{"formula": "amorphous silicon zinc oxide (Si0.57Zn0.43O1.57)", "xc": "ML-DFT-r2SCAN", "remark": "a learned potential made the glass", "low-frequency dielectric constant": 6.70}
{"formula": "amorphous S-Se-Ge (18 at.% Se and 5 at.% Ge, balance S)", "xc": "ML-DFT-r2SCAN", "remark": "a learned potential made the glass", "low-frequency dielectric constant": 5.13}
{"formula": "Fr7BaAg4I24", "sg": "Fmm2", "xc": "ML-HSEsol", "estimated energy band gap [eV]": 0.00}
{"formula": "SrAgTeF", "sg": "P4/nmm", "case": "(101) surface, from the bulk band edges", "xc": "ML-r²SCAN+rVV10", "IP [eV]": 4.19}
{"formula": "Mg5As2Te2", "sg": "P-3m1", "xc": "ML-r²SCAN+rVV10", "bulk modulus B0 [GPa]": 49.4}
{"formula": "GdSnBiSe5", "sg": "C2/m", "xc": "ML-r²SCAN+rVV10", "estimated energy band gap [eV]": 0.34}
{"formula": "hexagonal Zr5Si3(10-11) on monoclinic Y2Si2O7(110)", "xc": "ML-r²SCAN+rVV10 with HSE06 band edges", "remark": "this method failed a lab check", "n-type Schottky barrier height [eV]": 1.62}
{"formula": "Ca7La3Bi3C15", "sg": "P4/mmm", "case": "(101) surface", "xc": "ML-r²SCAN+rVV10", "workfunction [eV]": 2.92}